Estimates from a network trained on simulations for possibly hypothetical materials:

ML-DFT-r2SCAN run on O-terminated diamond(111) contacted by Hf₅Ge₃ finished: interfacial energy γ = -5.85 J m⁻²
ML-DFT-r2SCAN run on Pt2Te3 on In2AsP(110) finished: interfacial energy γ = 0.50 J m⁻²
ML-DFT-r2SCAN run on TiPt8 on O-terminated diamond(110) finished: interfacial energy γ = 1.31 J m⁻²
ML-DFT-r2SCAN run on LaH2 on GaSb(001) finished: interfacial energy γ = -0.62 J m⁻²
ML-DFT-r2SCAN run on diamond(111) contacted by ScNi₂ finished: interfacial energy γ = 2.95 J m⁻²
ML-DFT-r2SCAN run on Ge(110) contacted by Ti₂Ga₃ finished: interfacial energy γ = 0.79 J m⁻²
ML-DFT-r2SCAN run on GaP(100) contacted by YSn₃ finished: interfacial energy γ = 0.17 J m⁻²
ML-DFT-r2SCAN run on CdS(0001̄) contacted by RuO₂ finished: interfacial energy γ = 0.20 J m⁻²
ML-DFT-r2SCAN run on In₂AsP(001) contacted by Lu finished: interfacial energy γ = -3.18 J m⁻²
ML-DFT-r2SCAN run on Ge(100) contacted by Nb₂AlC finished: interfacial energy γ = 0.61 J m⁻²
ML-DFT-r2SCAN run on Ti5Ge3 on Ge(110) finished: interfacial energy γ = 0.85 J m⁻²
ML-DFT-r2SCAN run on Gd on InGaAs2(110) finished: interfacial energy γ = -3.56 J m⁻²